| crystal | functional | remark | estimated Tauc band gap [eV] |
|---|---|---|---|
| amorphous Al₀.₅₃Sr₀.₄₇Ox | ML-r²SCAN with HSE06's shift | a learned potential made the glass; this method failed a lab check | 4.93 |
| amorphous Si₀.₅₅B₀.₄₅OxNy (N/(N+O) = 0.06) | ML-r²SCAN with HSE06's shift | a learned potential made the glass; this method failed a lab check | 6.79 |
| amorphous Ge–As–S (3 at.% Ge, 11 at.% As and 86 at.% S) | ML-r²SCAN with HSE06's shift | a learned potential made the glass; this method failed a lab check | 2.37 |
| amorphous Sn21Ga6Te53S20 | ML-r²SCAN with HSE06's shift | a learned potential made the glass; this method failed a lab check | 0.44 |
| amorphous In–Si–S (23 at.% In, 29 at.% Si and 48 at.% S) | ML-r²SCAN with HSE06's shift | a learned potential made the glass; this method failed a lab check | 1.42 |
| amorphous Sb–Te (77 at.% Sb and 23 at.% Te) | ML-r²SCAN with HSE06's shift | a learned potential made the glass; this method failed a lab check | 0.31 |
| amorphous Ga–Te–Se (16 at.% Ga, 44 at.% Te and 40 at.% Se) | ML-r²SCAN with HSE06's shift | a learned potential made the glass; this method failed a lab check | 0.75 |
| amorphous Ge–Sb–Se (14 at.% Ge, 20 at.% Sb and 66 at.% Se) | ML-r²SCAN with HSE06's shift | a learned potential made the glass; this method failed a lab check | 1.61 |
| amorphous Si70B23C7 oxynitride with 38% N | ML-r²SCAN with HSE06's shift | a learned potential made the glass; this method failed a lab check | 5.10 |
| amorphous silicon tantalum oxynitride (Si₀.₈₂Ta₀.₁₈O₀.₈₃₆N₀.₈₃₆) | ML-r²SCAN with HSE06's shift | a learned potential made the glass; this method failed a lab check | 3.69 |
| amorphous silicon boron oxynitride (Si₀.₈₁B₀.₁₉O₁.₁₈₁N₀.₄₈₂) | ML-r²SCAN with HSE06's shift | a learned potential made the glass; this method failed a lab check | 5.51 |
| amorphous Sr₀.₅₆Si₀.₄₄Ox | ML-r²SCAN with HSE06's shift | a learned potential made the glass; this method failed a lab check | 5.65 |
| amorphous zirconium titanium oxide (Ti/(Zr+Ti) = 0.06) | ML-r²SCAN with HSE06's shift | a learned potential made the glass; this method failed a lab check | 4.70 |
| amorphous P₀.₅₃Si₀.₃₉Bi₀.₀₈Ox | ML-r²SCAN with HSE06's shift | a learned potential made the glass; this method failed a lab check | 5.74 |
| amorphous Na–As–Se (19 at.% Na, 51 at.% As and 30 at.% Se) | ML-r²SCAN with HSE06's shift | a learned potential made the glass; this method failed a lab check | 1.38 |
| amorphous Zr6Se64Te30 | ML-r²SCAN with HSE06's shift | a learned potential made the glass; this method failed a lab check | 0.89 |
| amorphous Sn₀.₃₆Bi₀.₃₃Zr₀.₃₁Ox | ML-r²SCAN with HSE06's shift | a learned potential made the glass; this method failed a lab check | 3.58 |
| amorphous Zr₀.₄Hf₀.₃₃La₀.₂₇Ox | ML-r²SCAN with HSE06's shift | a learned potential made the glass; this method failed a lab check | 5.28 |
| amorphous aluminum lanthanum oxynitride (Al₀.₅₅La₀.₄₅O₀.₉₄₇N₀.₃₆₈) | ML-r²SCAN with HSE06's shift | a learned potential made the glass; this method failed a lab check | 3.90 |
| amorphous Sr38Si28Ti19Al15 oxide | ML-r²SCAN with HSE06's shift | a learned potential made the glass; this method failed a lab check | 4.84 |
| amorphous Ta63In22W15 oxide | ML-r²SCAN with HSE06's shift | a learned potential made the glass; this method failed a lab check | 4.30 |
| amorphous silicon aluminum hafnium boron oxynitride (Si₀.₅₈Al₀.₂Hf₀.₁₃B₀.₀₉O₁.₀₈₇N₀.₅₁₂) | ML-r²SCAN with HSE06's shift | a learned potential made the glass; this method failed a lab check | 4.63 |
| amorphous Ge–Sb–Se (9 at.% Ge, 21 at.% Sb and 70 at.% Se) | ML-r²SCAN with HSE06's shift | a learned potential made the glass; this method failed a lab check | 1.44 |
| amorphous Si₀.₆₆B₀.₂₁Ca₀.₁₃Ox | ML-r²SCAN with HSE06's shift | a learned potential made the glass; this method failed a lab check | 7.16 |